Estimates from a network trained on simulations for known or invented materials (not calculations)

With an ML model of a dielectric-dependent hybrid + spin-orbit coupling, we obtain for β-In0.25Ga1.75O3/β-In0.5Ga1.5O3 on β-Al0.25Ga1.75O3(001) (remark: this method failed a lab check) a band offset CBM(β-In0.5Ga1.5O3) − CBM(β-In0.25Ga1.75O3) of -0.19 eV. With an ML model of a dielectric-dependent hybrid + spin-orbit coupling, we obtain for KTaO3/LaLuO3 on Ba0.5Sr0.5TiO3(001) (remark: this method failed a lab check) a band offset CBM(LaLuO3) − CBM(KTaO3) of 3.32 eV. With an ML model of a dielectric-dependent hybrid + spin-orbit coupling, we obtain for β-Al0.25In0.25Ga1.5O3/β-Al0.5Ga1.5O3 on β-In0.5Ga1.5O3(−201) (remark: this method failed a lab check) a band offset CBM(β-Al0.5Ga1.5O3) − CBM(β-Al0.25In0.25Ga1.5O3) of 0.14 eV. With an ML model of a dielectric-dependent hybrid + spin-orbit coupling, we obtain for the β-Al0.5In0.5GaO3/β-Al0.25Ga1.75O3 heterojunction, strained to β-Ga2O3 (010) (remark: this method failed a lab check) a band offset CBM(β-Al0.25Ga1.75O3) − CBM(β-Al0.5In0.5GaO3) of 0.36 eV. Calculations on the β-AlGaO3/β-AlIn0.25Ga0.75O3 heterojunction, strained to β-Al0.75Ga1.25O3 (−201) with an ML model of a dielectric-dependent hybrid + spin-orbit coupling (remark: this method failed a lab check) yield a band offset CBM(β-AlIn0.25Ga0.75O3) − CBM(β-AlGaO3) of -0.25 eV. With an ML model of a dielectric-dependent hybrid + spin-orbit coupling, we obtain for the β-Al1.25Ga0.75O3/β-In0.25Ga1.75O3 heterojunction, strained to β-Ga2O3 (001) (remark: this method failed a lab check) a band offset CBM(β-In0.25Ga1.75O3) − CBM(β-Al1.25Ga0.75O3) of -1.26 eV. Calculations on Ba0.5Pb0.5Hf0.75Sn0.25O3/Sr0.5Ca0.5ZrO3 on KTa0.75Sb0.25O3(001) with an ML model of a dielectric-dependent hybrid + spin-orbit coupling (remark: this method failed a lab check) yield a band offset CBM(Sr0.5Ca0.5ZrO3) − CBM(Ba0.5Pb0.5Hf0.75Sn0.25O3) of 1.09 eV. With an ML model of a dielectric-dependent hybrid + spin-orbit coupling, we obtain for the Ba0.5Ca0.5Hf0.25Ti0.75O3/PbTiO3 heterojunction, strained to NaSbO3 (001) (remark: this method failed a lab check) a band offset CBM(PbTiO3) − CBM(Ba0.5Ca0.5Hf0.25Ti0.75O3) of -0.04 eV. With an ML model of a dielectric-dependent hybrid + spin-orbit coupling, we obtain for La0.5Bi0.5AlO3/PbSnO3 on SrSnO3(001) (remark: this method failed a lab check) a band offset CBM(PbSnO3) − CBM(La0.5Bi0.5AlO3) of -0.55 eV. Calculations on the CaHfO3/KTa0.5Sb0.5O3 heterojunction, strained to KTaO3 (001) with an ML model of a dielectric-dependent hybrid + spin-orbit coupling (remark: this method failed a lab check) yield a band offset CBM(KTa0.5Sb0.5O3) − CBM(CaHfO3) of -1.81 eV. Calculations on the KTa0.5Sb0.5O3/KNbO3 heterojunction, strained to Ba0.5Pb0.5SnO3 (001) with an ML model of a dielectric-dependent hybrid + spin-orbit coupling (remark: this method failed a lab check) yield a band offset CBM(KNbO3) − CBM(KTa0.5Sb0.5O3) of -1.33 eV. With an ML model of a dielectric-dependent hybrid + spin-orbit coupling, we obtain for the La0.5Y0.5Al0.5Sc0.5O3/SrGeO3 heterojunction, strained to KTaO3 (001) (remark: this method failed a lab check) a band offset CBM(SrGeO3) − CBM(La0.5Y0.5Al0.5Sc0.5O3) of -3.99 eV.